Estimated by a model fitted to DFT

crystal	theory	remark	work of separation [J/m2]
film of ErSb (100) [Fm-3m] on BiOBr (001) [P4/nmm]	ML-r2SCAN+rVV10	this method failed a lab check: work of separation	0.37
film of Sb (0001) [R-3m] on TaON (100) [P21/c]	ML-r2SCAN+rVV10	this method failed a lab check: work of separation	0.4
film of MnAl (001) [P4/mmm] on Na (100) [Im-3m]	ML-r2SCAN+rVV10	-	1.23
I4/mmm NbGa3(112) on Im-3m Li(110)	ML-r2SCAN+rVV10	-	1.92
R-3m B13C2(0001) on P-3m1 SiTe2(0001)	ML-r2SCAN+rVV10	-	1.67
film of ZnS (100) [F-43m] on Bi2In4S9 (001) [P21/m]	ML-r2SCAN+rVV10	-	0.62
Mo2C (111) with a Sr (111) overlayer	ML-r2SCAN+rVV10	this method has passed no lab check, and failed one on pairs that react	2.16
Pnma MoGe2(001) on I-4 BPO4(100)	ML-r2SCAN+rVV10	this method failed a lab check: work of separation	0.54